Compound  Symmetry  System  Method  Isotopically pure lattice thermal conductivity [W/mK]
HfP₂S₆  R3, #146  at a temperature of 300 K  ML-r2SCAN+rVV10  5.1
Mg6TiBi2As2O17  P63  at 300 K  ML-r2SCAN+rVV10  4.4